amorphous TaInOx (Ta:In = 59:41) by ML-r2SCAN+rVV10 (remark: a learned potential made the glass) => ρ 7.6 g/cc
amorphous Ga–Y (72 at.% Ga and 28 at.% Y) by ML-r2SCAN meta-GGA (remark: a learned potential made the glass) => ρ 5.8 g/cc
amorphous lutetium aluminum oxide (Al/(Lu+Al) = 0.46) by ML-r2SCAN+rVV10 (remark: a learned potential made the glass) => ρ 6.8 g/cc
amorphous Li58Zr42 oxide by ML-r2SCAN+rVV10 (remark: a learned potential made the glass) => ρ 4.2 g/cc
amorphous Sn–Te–S (16 at.% Sn, 77 at.% Te and 7 at.% S) by ML-r2SCAN+rVV10 (remark: a learned potential made the glass) => ρ 5.8 g/cc
amorphous Sb24C20Se56 by ML-r2SCAN+rVV10 (remark: a learned potential made the glass) => ρ 4.7 g/cc
amorphous Mg oxynitride with 30% N by ML-r2SCAN+rVV10 (remark: a learned potential made the glass) => ρ 2.8 g/cc
amorphous Mg–Cu–Si (21 at.% Mg, 9 at.% Cu and 70 at.% Si) by ML-r2SCAN meta-GGA (remark: a learned potential made the glass) => ρ 3.3 g/cc
amorphous TiWHfTaOx (Ti:W:Hf:Ta = 58:18:14:10) by ML-r2SCAN+rVV10 (remark: a learned potential made the glass) => ρ 5.7 g/cc
amorphous Co–Mo–Si (81 at.% Co, 10 at.% Mo and 9 at.% Si) by ML-r2SCAN meta-GGA (remark: a learned potential made the glass) => ρ 8.7 g/cc
amorphous Ge–Si–S (13 at.% Ge, 51 at.% Si and 36 at.% S) by ML-r2SCAN+rVV10 (remark: a learned potential made the glass) => ρ 2.7 g/cc
amorphous Al–Sb–Te–Se (24 at.% Al, 6 at.% Sb, 38 at.% Te and 32 at.% Se) by ML-r2SCAN+rVV10 (remark: a learned potential made the glass) => ρ 4.8 g/cc
amorphous Sn–Ge–Te–Se (7 at.% Sn, 58 at.% Ge, 11 at.% Te and 24 at.% Se) by ML-r2SCAN+rVV10 (remark: a learned potential made the glass) => ρ 5.2 g/cc
amorphous SiTiBOx (Si:Ti:B = 51:27:22) by ML-r2SCAN+rVV10 (remark: a learned potential made the glass) => ρ 2.5 g/cc
amorphous Ge–Sb–Te (22 at.% Ge, 30 at.% Sb and 48 at.% Te) by ML-r2SCAN+rVV10 (remark: a learned potential made the glass) => ρ 5.8 g/cc
amorphous Ti35Zn34Ta31 oxide by ML-r2SCAN+rVV10 (remark: a learned potential made the glass) => ρ 6.0 g/cc
amorphous Ga–Sb–Se (10 at.% Ga, 19 at.% Sb and 71 at.% Se) by ML-r2SCAN+rVV10 (remark: a learned potential made the glass) => ρ 4.9 g/cc
amorphous Si-La-O-N (cation ratio Si:La = 75:25, N/(N+O) = 0.31) by ML-r2SCAN+rVV10 (remark: a learned potential made the glass) => ρ 3.8 g/cc
amorphous BHfBaOx (B:Hf:Ba = 67:18:15) by ML-r2SCAN+rVV10 (remark: a learned potential made the glass) => ρ 4.2 g/cc
amorphous Ti–Sb–S (22 at.% Ti, 23 at.% Sb and 55 at.% S) by ML-r2SCAN+rVV10 (remark: a learned potential made the glass) => ρ 3.8 g/cc
amorphous Ge–Te–S (5 at.% Ge, 80 at.% Te and 15 at.% S) by ML-r2SCAN+rVV10 (remark: a learned potential made the glass) => ρ 5.3 g/cc
amorphous Hf–Si–S (9 at.% Hf, 6 at.% Si and 85 at.% S) by ML-r2SCAN+rVV10 (remark: a learned potential made the glass) => ρ 2.6 g/cc
amorphous Fe–Ga–P (83 at.% Fe, 6 at.% Ga and 11 at.% P) by ML-r2SCAN meta-GGA (remark: a learned potential made the glass) => ρ 7.4 g/cc
amorphous In29Ge14Te38Se19 by ML-r2SCAN+rVV10 (remark: a learned potential made the glass) => ρ 5.6 g/cc
amorphous Co–Lu–Al (81 at.% Co, 12 at.% Lu and 7 at.% Al) by ML-r2SCAN meta-GGA (remark: a learned potential made the glass) => ρ 9.2 g/cc
amorphous Ge-Si-Al-O-N (cation ratio Ge:Si:Al = 63:20:17, N/(N+O) = 0.41) by ML-r2SCAN+rVV10 (remark: a learned potential made the glass) => ρ 4.0 g/cc
amorphous Al-Si-O-N (cation ratio Al:Si = 58:42, N/(N+O) = 0.49) by ML-r2SCAN+rVV10 (remark: a learned potential made the glass) => ρ 3.0 g/cc
amorphous TaSiNbOx (Ta:Si:Nb = 49:38:13) by ML-r2SCAN+rVV10 (remark: a learned potential made the glass) => ρ 5.1 g/cc
amorphous HfTaMgAlOx (Hf:Ta:Mg:Al = 38:31:24:7) by ML-r2SCAN+rVV10 (remark: a learned potential made the glass) => ρ 7.6 g/cc
amorphous Al-P-Y-O-N (cation ratio Al:P:Y = 49:37:14, N/(N+O) = 0.48) by ML-r2SCAN+rVV10 (remark: a learned potential made the glass) => ρ 3.4 g/cc
amorphous ZrLaHfTiOx (Zr:La:Hf:Ti = 31:29:21:19) by ML-r2SCAN+rVV10 (remark: a learned potential made the glass) => ρ 6.3 g/cc
amorphous Si-La-O-N (cation ratio Si:La = 83:17, N/(N+O) = 0.81) by ML-r2SCAN+rVV10 (remark: a learned potential made the glass) => ρ 3.8 g/cc